| Crystal | Symmetry | Case | Method | Remark | Result |
|---|---|---|---|---|---|
| Ru | P63/mmc | dilute Y solute | ML-DFT-r2SCAN | - | heat of solution with respect to the pure elemental solute 1.63 eV |
| Ag2ZnSnS4 | I-4 | Ni on Zn's site | ML-r2SCAN with HSE06 band edges | further charges may be stable | (+1/0) CTL above the VBM 0.31 eV |
| ReGa | Pm3̄m, No. 221 | (310) surface plane | ML-DFT-r2SCAN | - | workfunction 4.52 eV |
| Zr₆Co₅PdPt₂Pb₂ | Cm, No. 8 | - | ML-DFT-r2SCAN | - | shear modulus G 58 GPa |
| FeCo(110)/SeO₂(100) interface | - | - | ML-r2SCAN+rVV10 with HSE06 band edges | this method failed a lab check | Ec − EF at the interface 2.51 eV |
| Rh(100)/ZnGa₂Se₄(001) interface, lattice match 3 | - | - | ML-r2SCAN+rVV10 with HSE06 band edges | this method failed a lab check | Ec − EF at the interface 1.27 eV |
| a-HfSiO₄–crystalline AlHf interface | - | - | ML-DFT-r2SCAN | a learned potential made the glass | unrelaxed Wad 2.33 J/m² |
| K3Zn2CdF9 | P1 | - | ML-DFT-r2SCAN | - | K0 63 GPa |
| LiCuBeSiO₄ | I4̄, No. 82 | - | ML-DFT-r2SCAN | - | isotropic average of the lattice thermal conductivity tensor at room temperature without isotopic disorder (phonon Boltzmann equation, r2SCAN meta-GGA) 7.3 W/(m·K) |
| a-(Ti₀.₈₆Hf₀.₁₄)O₂ | - | - | ML-r2SCAN with HSE06's shift | a learned potential made the glass; this method failed a lab check | estimated Tauc gap 4.04 eV |
| Tb₃Ti₈Co₅Ge₃ | Aea2, No. 41 | (010) surface plane | ML-DFT-r2SCAN | - | workfunction 3.45 eV |
| NaSbO₃/PbTi₀.₂₅Ge₀.₇₅O₃ interface, coherently strained to (001)-oriented LaScO₃ | - | - | an ML model of a dielectric-dependent hybrid with spin–orbit coupling | this method failed a lab check | ΔEc (PbTi₀.₂₅Ge₀.₇₅O₃ relative to NaSbO₃) 1.15 eV |
| a-HfO₂–Ba₃Hf interface | - | - | ML-DFT-r2SCAN | a learned potential made the glass | unrelaxed Wad 2.58 J/m² |
| amorphous gallium-germanium-tellurium-selenium (10 at.% Ga, 26 at.% Ge, 58 at.% Te and 6 at.% Se) | - | - | ML-DFT-HSE06 | a learned potential made the glass | estimated band gap Eg excluding band-tail states 1.33 eV |
| Bi₂Al₄O₉ | Pbam, No. 55 | gallium substituting for bismuth | ML-r2SCAN with HSE06 band edges | further charges may be stable | (+1/0) CTL above the VBM 0.89 eV |
| Ca₂TiO₄ | Pbam, No. 55 | - | ML-DFT-r2SCAN | - | electron band mass 2.06 m_0 |
| β-Al₀.₇₅In₀.₅Ga₀.₇₅O₃/β-AlGaO₃ interface, coherently strained to (010)-oriented β-Al₁.₂₅In₀.₂₅Ga₀.₅O₃ | - | - | an ML model of a dielectric-dependent hybrid with spin–orbit coupling | this method failed a lab check | ΔEc (β-AlGaO₃ relative to β-Al₀.₇₅In₀.₅Ga₀.₇₅O₃) 1.23 eV |
| CdBeTe2 | P3m1 | Be vacancy | ML-r2SCAN+rVV10 with HSE06 band edges | further charges may be stable | acceptor ionization energy (0/-1) 0.19 eV |
| WRe₃ | Cmmm, No. 65 | - | ML-r2SCAN+rVV10 | - | intraband plasma frequency 7.69 eV |
| BaCu₂(AsO₄)₂ | P1̄, No. 2 | (001) surface plane, from the bulk band edges | ML-DFT-HSE06 | - | valence band maximum below the vacuum level 7.61 eV |
| Pnma LaYO3(100) on R-3m Ge4As2Te7(0001) | - | - | ML-r2SCAN+rVV10 with HSE06 band edges | - | ΔEv (LaYO₃ relative to Ge₄As₂Te₇) -2.28 eV |
| In₄Pb₃O₁₂ | P1, No. 1 | - | ML-DFT-r2SCAN | - | static k value 21.1 |
| CdP₂ | P4₃2₁2, No. 96 | germanium substituting for phosphorus | ML-r2SCAN with HSE06 band edges | further charges may be stable | acceptor ionization energy (0/-1) 0.78 eV |
| Ag₃PSe₄ | Pmn2₁, No. 31 | (010) surface plane, from the bulk band edges | ML-DFT-HSE06 | - | valence band maximum below the vacuum level 5.74 eV |
| a-Hf-Si-Al-O (cation ratio Hf:Si:Al = 49:39:12) | - | - | ML-r2SCAN+rVV10 | a learned potential made the glass | energy of formation -3.33 eV/atom |
| LiBiO₂ | P2₁/c, No. 14 | - | ML-r2SCAN+rVV10 | - | ΔHf -1.64 eV/atom |
| Mg₂Sn(111) on a hexagonal MoTe₂(0001) substrate, lattice match 2 | - | - | ML-r2SCAN+rVV10 | this method failed a lab check | ideal work of separation (W_sep) 0.42 J/m² |
| CaLaIr₂Ga | Imm2, No. 44 | - | ML-DFT-r2SCAN | - | shear modulus G 37.1 GPa |
| Nb₃SnC₂ | P6₃/mmc, No. 194 | (101̄0) surface plane | ML-DFT-r2SCAN | - | ΔE_C* (r2SCAN) 2.18 eV |
| LiAsTeO₆ | P4₂nm, No. 102 | - | ML-r2SCAN+rVV10 | - | electron band mass 0.36 m_0 |
| Ca₂InSbO₆ | I4̄m2, No. 119 | - | ML-DFT-r2SCAN | - | K0 149 GPa |
| Ca₂(C₂HO₄)₂(C₂O₄)·2H₂O | P2₁/c, No. 14 | - | ML-r2SCAN+rVV10 | - | shear modulus G 18.1 GPa |